These calculated values have been blurred a little, so none is exact

Crystal & Case & Method & Binding energy (positive if they attract) (Lu_Hf(-1) + Sc_Hf(-1) → Lu_Hf–Sc_Hf(-2)) [eV] \\
\hline
monoclinic HfO2 & Sc incorporated on the Hf sublattice complexed with Lu incorporated on the Hf sublattice & approximate HSE06 & -0.51 \\